Estimates from a network trained on simulations for materials that may not exist (not calculations):

We ran ML-HSE06 on Rb₃AsOSeS₂ (Pnma) and found that its estimated E_gap is 3.55 eV. We ran ML-HSE06 on ZnSnSe3 (Fddd) and found that its estimated E_gap is 1.14 eV. We ran ML-DD-RSH-CAM on Li₄HfO₄ (P-1) and found that its estimated E_gap is 8.22 eV. When C₄H₁₄F₂N₂Zn (P2₁/c) is calculated with ML-HSE06, the estimated E_gap is 6.82 eV. When Sr24MnIr7O48 (P-1) is calculated with ML-HSE06, the estimated E_gap is 0.96 eV. When LaBiO (P4/nmm) is calculated with ML-HSE06, the estimated E_gap is 0.00 eV. We ran ML-GW (G0W0 from r2SCAN) on V(HO₄)F (C2/c) and found that its estimated E_gap is 3.17 eV. We ran ML-HSE06 on Ta₃PoI₇ (P3m1) and found that its estimated E_gap is 1.24 eV. We ran ML-HSE06 on BPb₂Bi (P4/mmm) and found that its estimated E_gap is 0.00 eV. When UI₂Cu₂ (Immm) is calculated with ML-HSE06 with spin-orbit coupling, the estimated E_gap is 0.84 eV. We ran ML-HSE06 on RbNaMnBr4 (P21/m) and found that its estimated E_gap is 4.70 eV. We ran ML-HSE06 on Sr₂Zn₃B₉Te₃As₁₁ (Pc) and found that its estimated E_gap is 1.01 eV.